All results below come from a machine-learned surrogate that estimates what the named method would give; none is a calculation or measurement. Some random noise has been added.

For a defect pair of As replacing O and Zr in an interstitial position in sinoite (disilicon dinitride oxide), the complex binding energy (neutral defects, positive = bound) at the surrogate HSE06 level of theory is 4.9 eV.
The surrogate HSE06 result for the binding energy (positive if they attract) (between neutral defects) of a vacancy on the B sublattice paired with Mg on the B site (V_B–Mg_B) in hexagonal BN is about 3.7 eV.
What does surrogate HSE06 give for the binding energy (positive if they attract) (between neutral defects) of the (Na_i–O_As) defect complex in zinc-blende BAs? 2.60 eV.
The value we adopt for the surrogate HSE06 E<sub>b</sub> (positive if bound) for neutral defects of a complex of an interstitial F atom and an interstitial Zr atom in CuAu-type In<sub>0.5</sub>Ga<sub>0.5</sub>As (an ordered alloy) is 1.5 eV.
If surrogate HSE06 is used for Au replacing Ga adjacent to Te replacing N in wurtzite GaN (P63mc), the resulting pairing energy (energy released on pairing) for neutral pair from neutral constituents is 3.5 eV.
The table lists the surrogate HSE06 defect-pair binding energy (all species neutral, positive for attraction) for a single S adatom and an adsorbed Nb atom in adjacent positions in the single-layer WS2 lattice as 3.6 eV.
In this work, the association energy (positive means attraction) for neutral defects for Al on Ga's site next to interstitial Pd in zinc-blende GaSb (F-43m) at the surrogate HSE06 level is about 0.5 eV.
Method: surrogate HSE06; property: binding energy (positive if they attract) (between neutral defects); structure: the Si(Ge)-Cr(i) complex in rutile germanium oxide; value: about 0.9 eV.
When As replacing Zn paired with Y replacing Zn in zinc-blende ZnS is treated with surrogate HSE06, the E_b (neutral pair from neutral constituents, > 0 is attractive) is 0.7 eV.
The surrogate HSE06 binding energy (positive if they attract) (between neutral defects) for the H_O-Al_i associate in zircon-type ZrSiO4 is 0.60 eV.
For Ga on Sn's site next to Pd on Sn's site in rutile SnO2 (P42/mnm), the pair binding energy for neutral defects (isolated defects minus complex) at the surrogate HSE06 level of theory is 0.8 eV.
